Estimates, from a fitted model

Table. ML-estimated lattice constant [nm].
Zr(TiSi)6 (P6/mmm): 0.648
Lu0.7Sc0.3FeO3 (P63cm): 0.684
Ba3Ti2NiO9 (P6_3/mmc): 0.5974
Pr4CoCd (F-43m): 1.435
BaAu2C2 (I4/mmm): 0.4561
Ho2CdGe2 (P4/mbm): 0.755
LiP0.26Ta0.74O3 (R3c): 0.658
Y2Cr0.27Ga0.73SbO7 (Fd-3m): 1.048
La4W3O12 (Fd-3m): 0.870
CeIr4Mn (F-43m): 0.782
Mn0.8Zn0.2V2O4 (I41/a): 0.816
Cu5Ni (P6/mmm): 0.3890
PbLuTe4O10 (P4/ncc): 1.067
K3ReO5 (P3_1): 0.800
Ti1.056Fe1.747Mn0.092Mo0.105 (P6_3/mmc): 0.5298
ScZn2AgSe4 (I-42m): 0.5852
LaVMo (Im-3m): 0.5592
Ce4MgCo (F-43m): 1.404
Cs2CuF2.1Br1.9 (I4/mmm): 0.5322
MnBi6Te2 (P-62m): 0.5782
Ho8Al5Ru (P6_3/mmc): 0.896
YGe2 (I4_1/amd): 0.4218
Eu2GeCl2O3 (I4/m): 0.718
Ge3Pd7 (P6_3mc): 0.776